Learned estimates of DFT results for real and hypothetical materials

1. orthorhombic DyZnNi4Au2 (space group Cmc2_1, orthorhombic): ML-DFT (r2SCAN) ε_2 at 2 eV excluding the intraband (Drude) term 19.9
2. PdSi4P4 (space group P1): ML-DFT (r2SCAN) ε_2 at 2 eV excluding the intraband (Drude) term 11.5
3. orthorhombic CaInTa4 (space group Cmcm, orthorhombic): ML-DFT (r2SCAN) ε_2 at 2 eV excluding the intraband (Drude) term 18.9
4. tetragonal Ba2Zn3Sn5 (space group P-4m2, tetragonal): ML-DFT (r2SCAN) ε_2 at 2 eV excluding the intraband (Drude) term 21.7
5. rhombohedral CsLa2Mn10Si9Ru5 (space group R-3m, rhombohedral): ML-DFT (r2SCAN) ε_2 at 2 eV excluding the intraband (Drude) term 17.1
6. tetragonal Zr6InNb (space group P4/mmm, tetragonal): ML-DFT (r2SCAN) ε_2 at 2 eV excluding the intraband (Drude) term 20.1
7. orthorhombic SrZr4 (space group Cmcm, orthorhombic): ML-DFT (r2SCAN) ε_2 at 2 eV excluding the intraband (Drude) term 21.3
8. orthorhombic Ce3PtC (space group Pnma, orthorhombic): ML-DFT (r2SCAN) ε_2 at 2 eV excluding the intraband (Drude) term 16.6
9. LaRhPdZn2 (space group P4mm): ML-DFT (r2SCAN) ε_2 at 2 eV excluding the intraband (Drude) term 18.6
10. tetragonal V6AlSn (space group P4/mmm, tetragonal): ML-DFT (r2SCAN) ε_2 at 2 eV excluding the intraband (Drude) term 25.9
11. tetragonal Ba2SbPPd (space group P-42m, tetragonal): ML-r2SCAN+rVV10 ε_2 at 2 eV excluding the intraband (Drude) term 6.9
12. Zr4CGa2As (space group P-3m1): ML-DFT (r2SCAN) ε_2 at 2 eV excluding the intraband (Drude) term 17.8
13. tetragonal TbNi10Si2 (space group P4/nmm, tetragonal): ML-DFT (r2SCAN) ε_2 at 2 eV excluding the intraband (Drude) term 23.0
14. Pd5AuZn6 (space group Cmmm): ML-DFT (r2SCAN) ε_2 at 2 eV excluding the intraband (Drude) term 7.9
15. orthorhombic Sr3Cu5 (space group Cmcm, orthorhombic): ML-DFT (r2SCAN) ε_2 at 2 eV excluding the intraband (Drude) term 11.1
16. hexagonal Ti3RhNi3Si2 (space group P-62m, hexagonal): ML-DFT (r2SCAN) ε_2 at 2 eV excluding the intraband (Drude) term 24.7
17. rhombohedral LaAu6Ga (space group R-3m, rhombohedral): ML-DFT (r2SCAN) ε_2 at 2 eV excluding the intraband (Drude) term 19.0
18. rhombohedral La8AsTe3S4 (space group R-3m, rhombohedral): ML-r2SCAN+rVV10 ε_2 at 2 eV excluding the intraband (Drude) term 2.46
19. IrPd3Dy2Se6 (space group P-3m1): ML-DFT (r2SCAN) ε_2 at 2 eV excluding the intraband (Drude) term 11.8
20. Pd2Ir3Zn (space group P4/mmm): ML-DFT (r2SCAN) ε_2 at 2 eV excluding the intraband (Drude) term 24.2
21. monoclinic Cu12Ga6Sn (space group Cm, monoclinic): ML-DFT (r2SCAN) ε_2 at 2 eV excluding the intraband (Drude) term 20.2
22. orthorhombic Ga8Fe5B2AsPtW (space group Imm2, orthorhombic): ML-DFT (r2SCAN) ε_2 at 2 eV excluding the intraband (Drude) term 23.7
23. tetragonal In2SnSe (space group I-42d, tetragonal): ML-r2SCAN+rVV10 ε_2 at 2 eV excluding the intraband (Drude) term 12.4
24. hexagonal Ba2Hf2Al3Zn3Sn6 (space group P-6, hexagonal): ML-DFT (r2SCAN) ε_2 at 2 eV excluding the intraband (Drude) term 27.3
25. orthorhombic Au6ZnSb (space group Amm2, orthorhombic): ML-DFT (r2SCAN) ε_2 at 2 eV excluding the intraband (Drude) term 17.3
26. triclinic Ni2Ag3Sb5Pd10 (space group P1, triclinic): ML-DFT (r2SCAN) ε_2 at 2 eV excluding the intraband (Drude) term 16.7
27. tetragonal Sc2PtBi (space group P4/mmm, tetragonal): ML-DFT (r2SCAN) ε_2 at 2 eV excluding the intraband (Drude) term 17.7
28. tetragonal CoPt5Sb (space group P4/mmm, tetragonal): ML-DFT (r2SCAN) ε_2 at 2 eV excluding the intraband (Drude) term 32.1
29. trigonal Nb8Ga4RhN3 (space group P-3m1, trigonal): ML-DFT (r2SCAN) ε_2 at 2 eV excluding the intraband (Drude) term 24.8
30. orthorhombic Ba2PtMg3 (space group Fmmm, orthorhombic): ML-DFT (r2SCAN) ε_2 at 2 eV excluding the intraband (Drude) term 9.3
31. hexagonal AlAuAg (space group P6_3/mmc, hexagonal): ML-DFT (r2SCAN) ε_2 at 2 eV excluding the intraband (Drude) term 17.1
32. trigonal SrY3Mo8 (space group P3m1, trigonal): ML-DFT (r2SCAN) ε_2 at 2 eV excluding the intraband (Drude) term 27.3